Machine-learning estimates, not calculations

| Compound | Symmetry | Case | Functional | Remark | Result |
|---|---|---|---|---|---|
| C | Fd-3m | F on C's site next to Mg on C's site | ML-predicted DFT-HSE06 | shallow levels aren't counted | transition level above valence band (-1/-2) 4.67 eV |
| aluminium nitride | - | interstitial cobalt adjacent to interstitial chromium (Coᵢ–Crᵢ) | ML-predicted DFT-HSE06 | shallow levels aren't counted | transition level above valence band (+2/+1) 3.02 eV |
| θ-Al2O3 | C2/m | interstitial H next to interstitial Na | ML-DFT-HSE06 | - | binding energy (positive if they attract) (between neutral defects) 4.2 eV |
| tetragonal SrTiO3 | I4/mcm | Ba on Sr's site next to Na on Sr's site | ML-DFT-HSE06 | - | binding energy (positive if they attract) (Ba_Sr(0) + Na_Sr(-1) → Ba_Sr–Na_Sr(-1)) -0.17 eV |
| quartz (silicon dioxide) | P3₂21, trigonal | substitutional carbon on the oxygen site adjacent to substitutional yttrium on the silicon site (C_{O}–Y_{Si}) | estimated DFT-HSE06 | - | binding energy (positive if they attract) (C_O(0) + Y_Si(0) → C_O–Y_Si(0)) 2.79 eV |
| beta-trisilicon tetranitride | - | substitutional rhenium on the silicon site adjacent to substitutional antimony on the silicon site (Re_{Si}–Sb_{Si}) | estimated DFT-HSE06 | - | binding energy (positive if they attract) (Re_Si(-1) + Sb_Si(+1) → Re_Si–Sb_Si(0)) 1.2 eV |
| monoclinic zirconium oxide | P2₁/c, monoclinic | substitutional nitrogen on the oxygen site adjacent to a zirconium vacancy (N_{O}–V_{Zr}) | ML-predicted DFT-HSE06 | - | binding energy (positive if they attract) (Fermi level at the host's own trapped hole's level) 3.8 eV |
| indium gallium zinc oxide | P2/m, monoclinic | substitutional silicon on the zinc site adjacent to an oxygen interstitial (Si_{Zn}–Oᵢ), long-range-ordered alloy | estimated DFT-HSE06 | - | binding energy (positive if they attract) (Fermi level at mid-gap) 0.15 eV |
| β-gallia | - | substitutional nitrogen on the oxygen site adjacent to substitutional scandium on the gallium site (N_{O}–Sc_{Ga}) | ML-DFT-HSE06 | - | binding energy (positive if they attract) (N_O(+1) + Sc_Ga(0) → N_O–Sc_Ga(+1)) -0.24 eV |
| 4H-carborundum | - | substitutional bismuth on the carbon site adjacent to substitutional nitrogen on the carbon site (Bi_{C}–N_{C}) | estimated DFT-HSE06 | shallow levels aren't counted | transition level above valence band (+2/0) 2.14 eV |
| HfZrO4 | Pc | Be on Zr's site next to Li on Hf's site, an ordered alloy | ML-predicted DFT-HSE06 | - | binding energy (positive if they attract) (Fermi level at the host's own trapped hole's level) 1.26 eV |
| m-hafnium dioxide | - | interstitial copper adjacent to interstitial hydrogen (Cuᵢ–Hᵢ) | surrogate DFT-HSE06 | - | binding energy (positive if they attract) (Cu_i(+1) + H_i(+1) → Cu_i–H_i(+2)) 0.02 eV |
| rutile stannic oxide | P4₂/mnm, tetragonal | substitutional silicon on the tin site adjacent to interstitial lithium (Si_{Sn}–Liᵢ) | ML-predicted DFT-HSE06 | - | binding energy (positive if they attract) (Si_Sn(+1) + Li_i(+1) → Si_Sn–Li_i(+2)) 0.03 eV |
| alpha-beryllia | - | substitutional boron on the beryllium site adjacent to interstitial potassium (B_{Be}–Kᵢ) | ML-predicted DFT-HSE06 | shallow levels aren't counted | transition level above valence band (-2/-3) 8.42 eV |
| zircon-type hafnium orthosilicate | - | substitutional arsenic on the oxygen site adjacent to substitutional indium on the silicon site (As_{O}–In_{Si}) | ML-DFT-HSE06 | shallow levels aren't counted | transition level below conduction band (+2/+1) 4.82 eV |
| indium(III) phosphide | - | substitutional gallium on the indium site adjacent to substitutional niobium on the indium site (Ga_{In}–Nb_{In}) | surrogate DFT-HSE06 | - | binding energy (positive if they attract) (Fermi level at mid-gap) -0.01 eV |